ML estimates for known or invented materials (not first-principles results)

crystal	space group	system	method	remark	formation energy with Fermi level at valence band top (charge +1) [eV]
orthorhombic Ba2GeSe4	Pnma, orthorhombic	H on the Se site, in the growth that favours it most	ML-r2SCAN with HSE06 band edges	further charges may be stable	0.64
GaAlP2	R3m	Pd on Ga's site, in the growth that favours it most	ML-r2SCAN with HSE06 band edges	further charges may be stable	1.97
tetragonal ordered MgTe0.5S0.5	I-42d, tetragonal	Te-on-Mg antisite, in the growth that favours it most	ML-r2SCAN+rVV10 with HSE06 band edges	further charges may be stable	1.02
Sr3Ga2P4	C2/c	Si on Ga's site, in the growth that favours it most	ML-r2SCAN with HSE06 band edges	further charges may be stable	-0.36
AgInW2O8	P2/c	F on O's site, in the growth that favours it most	ML-r2SCAN with HSE06 band edges	further charges may be stable	-0.89
K2UO4	I4/mmm	Zn on O's site, in the growth that favours it most	ML-r2SCAN with HSE06 band edges	further charges may be stable	0.52
monoclinic AgMgInSe3	Cm, monoclinic	Ag-on-Mg antisite, in the growth that favours it most	ML-r2SCAN+rVV10 with HSE06 band edges	further charges may be stable	0.85
orthorhombic SnPtO4	Cmmm, orthorhombic	Pt vacancy, in the growth that favours it most	ML-r2SCAN with HSE06 band edges	further charges may be stable	6.65
rhombohedral ordered ZnSe0.25S0.75	R3m, rhombohedral	Ho on the Zn site, in the growth that favours it most	ML-r2SCAN with HSE06 band edges	further charges may be stable	-0.33
orthorhombic antimony trioxide	Pccn, orthorhombic	Sb vacancy, in the growth that favours it most	ML-r2SCAN with HSE06 band edges	further charges may be stable	3.18
double perovskite Sr2DyTaO6	-	Sr-on-Dy antisite, in the growth that favours it most	ML-r2SCAN with HSE06 band edges	further charges may be stable	1.15
orthorhombic SrGa2O4 (strontium gallate)	Pnma, orthorhombic	Ga self-interstitial, in the growth that favours it most	ML-r2SCAN with HSE06 band edges	further charges may be stable	2.14
monoclinic AlWO4	C2/m, monoclinic	F on the O site, in the growth that favours it most	ML-r2SCAN with HSE06 band edges	further charges may be stable	-1.27
monoclinic AgInTeSe	Cc, monoclinic	Cd on the Ag site, in the growth that favours it most	ML-r2SCAN+rVV10 with HSE06 band edges	further charges may be stable	-0.26
orthorhombic ordered Mg0.5Zn0.5O	Pna21, orthorhombic	Mg vacancy, in the growth that favours it most	ML-r2SCAN with HSE06 band edges	further charges may be stable	3.94
monoclinic Cu2CdSiSeS3	Cm, monoclinic	Br on the Se site, in the growth that favours it most	ML-r2SCAN with HSE06 band edges	further charges may be stable	0.06
titanite-type CaAlSiO4F	-	N on the O site, in the growth that favours it most	ML-r2SCAN with HSE06 band edges	further charges may be stable	1.31
hexagonal BaAl2O4 (barium aluminate)	P63, hexagonal	interstitial H, in the growth that favours it most	ML-r2SCAN with HSE06 band edges	further charges may be stable	-1.84
monoclinic Ba2BiSbO6	C2/m, monoclinic	La on the Ba site, in the growth that favours it most	ML-r2SCAN with HSE06 band edges	further charges may be stable	-0.84
orthorhombic SrPbS3	Pnma, orthorhombic	Gd on the Pb site, in the growth that favours it most	ML-r2SCAN with HSE06 band edges	further charges may be stable	-0.36
monoclinic Sr3Al2P4	C2/c, monoclinic	Li on the Sr site, in the growth that favours it most	ML-r2SCAN with HSE06 band edges	further charges may be stable	1.57
Be2Si2SbP3	C2	S on P's site, in the growth that favours it most	ML-r2SCAN with HSE06 band edges	further charges may be stable	0.57
tetragonal Zn3BeS4	I-42m, tetragonal	Li on the Zn site, in the growth that favours it most	ML-r2SCAN with HSE06 band edges	further charges may be stable	1.37
monoclinic La2Hf2O7 (lanthanum hafnate)	C2/m, monoclinic	Al on the Hf site, in the growth that favours it most	ML-r2SCAN with HSE06 band edges	further charges may be stable	1.62
CdInAsS	R3m	C on As's site, in the growth that favours it most	ML-r2SCAN+rVV10 with HSE06 band edges	further charges may be stable	3.86
orthorhombic SrY2S4	Pnma, orthorhombic	Cl on the S site, in the growth that favours it most	ML-r2SCAN with HSE06 band edges	further charges may be stable	-2.06
monoclinic CdSnSbP	Cc, monoclinic	In on the Cd site, in the growth that favours it most	ML-r2SCAN+rVV10 with HSE06 band edges	further charges may be stable	-0.08
monoclinic ordered CaSiSb0.5As1.5	C2, monoclinic	O on the Sb site, in the growth that favours it most	ML-r2SCAN with HSE06 band edges	further charges may be stable	1.75
monoclinic Zn2SiS4	P21/c, monoclinic	S-on-Zn antisite, in the growth that favours it most	ML-r2SCAN+rVV10 with HSE06 band edges	further charges may be stable	1.15
Ra2LaNbO6	R-3	La on Ra's site, in the growth that favours it most	ML-r2SCAN with HSE06 band edges	further charges may be stable	-3.24
orthorhombic Cu2CdSiTe2S2	Fmm2, orthorhombic	As on the Te site, in the growth that favours it most	ML-r2SCAN with HSE06 band edges	further charges may be stable	1.18
tetragonal Ag2BeSiTe4	I-42m, tetragonal	H on the Te site, in the growth that favours it most	ML-r2SCAN+rVV10 with HSE06 band edges	further charges may be stable	2.18